Calculated results with some random noise added

Al2O3 [R-3c], Y migration by the vacancy mechanism, corundum, on Al's site, paired with a vacancy of Al, charge -3 / approximate DFT (r2SCAN) / migration barrier in all three dimensions: 2.98 eV